These calculated values have been blurred a little, so none is exact.

Next is the interface of SrSnO3 with YScO3, coherently strained to (001)-oriented YScO3, where approximate dielectric-dependent hybrid + SOC puts the hole barrier from the first layer into the second at -0.77 eV.
We consider β-Al1.5Ga0.5O3/β-Al1.25In0.25Ga0.5O3 on β-Al1.25In0.25Ga0.5O3(010) (remark: this method failed a lab check: barrier for holes), for which the approximate dielectric-dependent hybrid + SOC hole barrier from the first layer into the second is 0.3 eV.
Question: For the interface of GaSb with CdSeTe (Te content 6.25%), coherently strained to (110)-oriented ZnTe, what is the hole barrier from the first layer into the second in approximate HSE06 + SOC? Answer: 1.5 eV.
Our approximate HSE06 + SOC estimate of the hole barrier from the first layer into the second for In0.4375Al0.0625Ga0.5As0.5P0.5/In0.1875Al0.8125As0.25P0.625Sb0.125 on GaAs(110) is about 0.33 eV.
For Al0.3125Ga0.6875Sb/In0.125Ga0.875Sb on GaSb(001), the hole barrier from the first layer into the second at the approximate HSE06 + SOC level of theory is -0.06 eV.
